{"compound": "W2MnYO8(021) slab", "space_group": "P2", "method": "ML-r2SCAN meta-GGA", "VBM depth below vacuum [eV]": 4.70}